Rough figures, taken from calculations and perturbed at random.

With exchange and correlation described by approximate hybrid DFT (HSE06), the binding energy (positive if they attract) (between neutral defects) for the Mg–vacancy complex (Mg_Al–V_O) in alpha-alumina is 3.84 eV.
Here the valence band offset (GaAs less Ge) for the GaAs-on-Ge(001) heterojunction is given by approximate DFT (r2SCAN) as -0.8 eV.
Entry for In-doped a-Ti₀.₅₀(Si,Ge)0.50/Si₀.₅Ge₀.₅ contact sample 4 (dopant on Si site 1, plane 3, coordination: 3 Ge + 1 Si): approximate r²SCAN (VASP, relaxed, force limit: 0.01, spin orbit: False) segregation energy from the bulk = about -0.53 eV.
For the transition level above valence band (-1/-2) for the C–Mg complex (C_N–Mg_Si) in β-silicon nitride (remark: C_N–Mg_Si can rearrange into a lower defect), the approximate DFT (r2SCAN) value is about 1.82 eV.
Our approximate hybrid DFT (HSE06) estimate of the migration barrier (within the (0 0 1) plane) for migration of the Ti interstitial in gallium nitride (GaN) (+2 charge state, unpaired electrons: 2) (remark: If the spin changes on the way, to 0 unpaired electrons, the barrier in r2SCAN could be as low as 1.26 eV; If the spin changes on the way, to 0 unpaired electrons, the barrier in HSE06 could be as low as 1.52 eV) is 2.06 eV.
For diffusion of Ge-site P via Ge vacancies in germanium (Ge) (-1 charge state) (remark: At the lowest form or the saddle a carrier is only weakly bound, and spreads over much of the supercell), the approximate DFT (r2SCAN) top of the highest hop in which the guest moves is about 1.1 eV.
Here the binding energy (positive if they attract) (between neutral defects) for the O–O complex (O_N–O_N) in cubic boron nitride is given by approximate hybrid DFT (HSE06) as 1.8 eV.
In approximate DFT (r2SCAN), the migration barrier (in all three dimensions) associated with migration of the H interstitial in titanium nitride (TiN) is about 0.60 eV.
